Neural-network predictions for real and hypothetical materials (not calculations).

Compound, Theory, Remark, Result
amorphous AsTeSe (atomic ratio As:Te:Se = 37:15:48), ML-hybrid DFT (HSE06), a learned potential made the glass, predicted Eg (without band tails) 1.90 eV
amorphous Si55Y26Mg19 oxynitride with 7% N, ML-DFT (r2SCAN), a learned potential made the glass, predicted bandgap with tail states 4.06 eV
amorphous Al51Ta30Mg19 oxide, ML-DFT (r2SCAN), a learned potential made the glass, predicted bandgap with tail states 3.94 eV
amorphous Si76Al24 oxynitride with 14% N, ML-hybrid DFT (HSE06), a learned potential made the glass, predicted bandgap with tail states 5.12 eV
amorphous GeAsS (atomic ratio Ge:As:S = 21:9:70), ML-hybrid DFT (HSE06), a learned potential made the glass, predicted Eg (without band tails) 3.11 eV
amorphous AsTeSe (atomic ratio As:Te:Se = 15:79:6), ML-hybrid DFT (HSE06), a learned potential made the glass, predicted Eg (without band tails) 1.20 eV
"amorphous Si–Al–Ta–O–N (24.7 at.% Si, 10.2 at.% Al, 3 at.% Ta, 41.6 at.% O and 20.5 at.% N)", ML-DFT (r2SCAN), a learned potential made the glass, predicted bandgap with tail states 2.96 eV
"amorphous Ge–O–N (35.1 at.% Ge, 54.5 at.% O and 10.4 at.% N)", ML-hybrid DFT (HSE06), a learned potential made the glass, predicted bandgap with tail states 3.69 eV
"amorphous Sr–Si–Y–O–N (26.03 at.% Sr, 17.2 at.% Si, 0.88 at.% Y, 44.15 at.% O and 11.74 at.% N)", ML-DFT (r2SCAN), a learned potential made the glass, predicted bandgap with tail states 2.76 eV
"amorphous Mg–Si–O–N (22.8 at.% Mg, 21.9 at.% Si, 33.2 at.% O and 22.2 at.% N)", ML-hybrid DFT (HSE06), a learned potential made the glass, predicted bandgap with tail states 4.00 eV
"amorphous La–Si–O–N (29.9 at.% La, 11.1 at.% Si, 43.1 at.% O and 15.9 at.% N)", ML-hybrid DFT (HSE06), a learned potential made the glass, predicted bandgap with tail states 3.76 eV
"amorphous Si–Sr–La–O (19.8 at.% Si, 9.9 at.% Sr, 8.4 at.% La and 62 at.% O)", ML-DFT (r2SCAN), a learned potential made the glass, predicted bandgap with tail states 4.44 eV